These calculated values have been blurred a little, so none is exact

diamond cubic Si in Fd-3m, B_Si-Mn_i pair
functional: approximate HSE06
location of ε(+1/0) above the valence band edge: 0.67 eV

θ-Al2O3, one N atom in place of a host O atom immediately neighbouring an empty O lattice site
functional: approximate HSE06
+1/-1 level, VBM-referenced: 3.84 eV

wurtzite AlN, Li on Al's site next to a vacancy of N
functional: approximate HSE06
+2/+1 ionization level above the VBM: 0.49 eV

orthorhombic Si2N2O, F_O-V_N complex
functional: approximate HSE06
remark: F_O–v_N can rearrange into a lower defect
transition level above valence band (-1/-2): 4.87 eV

Hf0.5Zr0.5O2 in hafnia's polar orthorhombic form, with Hf and Zr in alternate (001) planes, nearest-neighbour configuration of La on the Zr sublattice and the Ti_Hf substitutional defect
functional: approximate HSE06
-2/-3 charge-state transition energy above the VBM: 5.02 eV

monoclinic HfO2 in P21/c, extra, interstitial H atom beside Sn replacing a Hf atom
functional: approximate HSE06
transition level for +1/-1 relative to the VBM: 4.17 eV

α-quartz SiO2, nearest-neighbour configuration of a vacancy left by a missing O atom and the Mg-on-Si substitution
functional: approximate HSE06
+1/0 charge-state transition energy above the VBM: 1.22 eV

bulk 2H-MoS2, one Se atom in place of a host S atom immediately neighbouring C at a site normally held by S
functional: approximate HSE06
remark: C_S–Se_S(-1) has its parts in two layers; C_S–Se_S(-2) has its parts in two layers
(-1/-2) level measured from the valence band maximum: 1.32 eV

2H-WSe2, W vacancy beside Nb on the W site
functional: approximate HSE06
transition level for 0/-1 relative to the VBM: -0.04 eV

wurtzite GaN in P63mc, Ca_Ga substitutional defect immediately neighbouring one Mn atom in place of a host Ga atom
functional: approximate HSE06
-1/-2 level, VBM-referenced: 2.41 eV

β-Ga2O3, C on the O site paired with C on the O site
functional: approximate HSE06
energy of the -1/-2 transition above the valence band top: 3.54 eV

cubic diamond (C), one S atom in place of a host C atom next to substitutional N on the C site
functional: approximate HSE06
transition level above valence band (+2/+1): 0.55 eV

litharge-type SnO, nearest-neighbor pair of sodium on the tin site and indium replacing a tin atom
functional: approximate HSE06
position of the 0/-2 level above the VBM: -0.13 eV

monoclinic ZrO2 in P21/c, N_O-F_i pair
functional: approximate HSE06
remark: N_O–F_i(+6) can rearrange into a lower defect; the host may rearrange around N_O–F_i(+6); N_O–F_i(+6) may not be converged; N_O–F_i(+4) can rearrange into a lower defect; the host may rearrange around N_O–F_i(+4); N_O–F_i can rearrange into a lower defect
ε(+6/+4) above the valence band maximum: 0.21 eV

3C-SiC in F-43m, P on Si's site next to a vacancy of C
functional: approximate HSE06
ε(+1/0) − E_V: 1.74 eV

wurtzite ZnO, H_i-H_i pair
functional: approximate HSE06
energy of the +2/0 transition above the valence band top: 2.4 eV

cubic ZnTe, Cl on Te's site next to interstitial H
functional: approximate HSE06
transition level above valence band (+2/0): 0.05 eV

diamond-cubic Ge in Fd-3m, V_Ge defect and P on the Ge sublattice on neighbouring sites
functional: approximate HSE06
ε(0/-1) referenced to the valence band edge: 0.24 eV

A-La2O3, carbon on the oxygen site
functional: approximate HSE06
remark: the host may rearrange around C_O(+2)
transition level above valence band (+2/0): 2.6 eV

zinc-blende InP, Ga at a P site
functional: approximate HSE06
thermodynamic 0/-1 level above the valence band: 0.5 eV

rutile SnO2 in P42/mnm, F on the O sublattice and Ga occupying one Sn site side by side
functional: approximate HSE06
+1/0 level, VBM-referenced: -0.29 eV

bixbyite Y2O3, Al on Y's site next to F on O's site
functional: approximate HSE06
transition level for 0/-1 relative to the VBM: 5.31 eV

HfSiO4 in I41/amd, Ti on Hf's site next to a vacancy of Si
functional: approximate HSE06
remark: the host may rearrange around Ti_Hf–v_Si(+1); a lower state of Ti_Hf–v_Si(+1) may be missing; Ti_Hf–v_Si can rearrange into a lower defect
thermodynamic +1/-1 level above the valence band: 2.2 eV

bixbyite In2O3, substitutional C on the O site in the first coordination shell of C substituting for O
functional: approximate HSE06
remark: a level of C_O–C_O may be missing
transition level above valence band (+4/+2): 1.24 eV

zinc-blende ZnS, silver in place of one zinc atom next to a missing zinc atom
functional: approximate HSE06
remark: Ag_Zn–v_Zn can rearrange into a lower defect
ε(-2/-3) referenced to the valence band edge: 1.91 eV

zinc-blende SiGe, As on Si's site next to interstitial F, an ordered alloy
functional: approximate HSE06
remark: As_Si–F_i(+2) can rearrange into a lower defect
position of the +2/0 level above the VBM: -0.17 eV